Machine-learning estimates (not simulated directly).

ML-r²SCAN run on CaMg(TeO4)2 (P21/c) finished: bulk modulus B = 110 GPa
ML-r²SCAN run on tetragonal Y3Pt (P4/mmm, No. 123) finished: bulk modulus B = 59 GPa
ML-r²SCAN run on Sn4SbPSe4 (P-4m2) finished: bulk modulus B = 36 GPa
ML-r2SCAN+rVV10 run on ZnCd7Cu8P36 (R3) finished: bulk modulus B = 77 GPa
ML-r²SCAN run on orthorhombic U2Co3Si5 (Ibam, No. 72) finished: bulk modulus B = 155 GPa
ML-r²SCAN run on orthorhombic Mg3AuIn (Cmcm, No. 63) finished: bulk modulus B = 58 GPa
ML-r2SCAN+rVV10 run on Ni2IrGa (P4/mmm) finished: bulk modulus B = 234 GPa
ML-r²SCAN run on LiCa2CuSe3 (I-4) finished: bulk modulus B = 49 GPa